Calculated results with some random noise added

When one La atom in place of a host Hf atom next to one Y atom in place of a host Hf atom in monoclinic HfO2 (space group P21/c) is calculated with approximate HSE06 (remark: the host may rearrange around La_Hf–Y_Hf(+1); a lower state of La_Hf–Y_Hf(+1) may be missing; the host may rearrange around La_Hf(+2); the host may rearrange around Y_Hf(+1)), the pair binding energy for a Fermi level at the host's own trapped hole's level is 1.16 eV.

When the 1NN complex of Al occupying one Si site with one C atom in an interstitial position in 4H-SiC is calculated with approximate HSE06, the transition level above valence band (+3/+1) is 0.15 eV.

We ran approximate HSE06 on Ga on the Zr sublattice next to N at a site normally held by O in monoclinic ZrO2 (remark: the host may rearrange around N_O(+3)) and found that its defect-pair binding energy for Ga_Zr(-1) + N_O(+3) → Ga_Zr–N_O(+2) is 2.88 eV.

When a complex of indium at a gallium site and zinc at a gallium site in wurtzite GaN (space group P63mc) is calculated with approximate HSE06, the energy gain upon In_Ga(0) + Zn_Ga(-1) → In_Ga–Zn_Ga(-1) is -0.2 eV.

We ran approximate HSE06 on F on O's site next to N on O's site in theta-Al2O3 (space group C2/m) and found that its complex binding energy, F_O(+1) + N_O(-1) → F_O–N_O(0) is 1.11 eV.